Surrogate-model predictions

surrogate r2SCAN+rVV10 run on Pm-3m FeNi3(100) on F-43m CuI(110) (remark: this method failed a lab check: work of separation) finished: work of separation = 1.5 J/m²
surrogate r2SCAN+rVV10 run on film of InSe(0001) [P63/mmc] on cubic ZnSe(111)A finished: work of separation = 0.3 J/m²
surrogate r2SCAN+rVV10 run on Fm-3m NiSi2(111) on R-3m LaCuO2(11-20) (remark: this method failed a lab check: work of separation) finished: work of separation = 1.2 J/m²
surrogate r2SCAN+rVV10 run on film of tetragonal Cr5B3(112) on hexagonal Tc(10-11) finished: work of separation = 5.8 J/m²
surrogate r2SCAN+rVV10 run on Hf(0001) on Mg-ended MgB2(0001) (aluminium diboride structure) (remark: this method has passed no lab check, and failed one on pairs that react) finished: work of separation = 2.7 J/m²
surrogate r2SCAN+rVV10 run on film of cubic YMg(110) on orthorhombic ScSi(010) finished: work of separation = 1.8 J/m²
surrogate r2SCAN+rVV10 run on film of cubic LaPd3(110) on orthorhombic Ca2SnO4(010) (remark: this method failed a lab check: work of separation) finished: work of separation = 2.6 J/m²
surrogate r2SCAN+rVV10 run on P4/nmm CuMnAs(100) on R-3 CrBr3(0001) (remark: this method failed a lab check: work of separation) finished: work of separation = 0.5 J/m²
surrogate r2SCAN+rVV10 run on Pnma PtSi(011) on I4/mcm Co2B(110) finished: work of separation = 4.3 J/m²
surrogate r2SCAN+rVV10 run on Pd(111)/Ta-terminated ε-Fe2N-type Ta2N(0001) (remark: this method has passed no lab check, and failed one on pairs that react) finished: work of separation = 5.6 J/m²
surrogate r2SCAN+rVV10 run on Fm-3m Ag(111) on Fm-3m VN(100) finished: work of separation = 1.3 J/m²
surrogate r2SCAN+rVV10 run on film of cubic ScSe(100) on η′-Cu6Sn5(001) finished: work of separation = 1.1 J/m²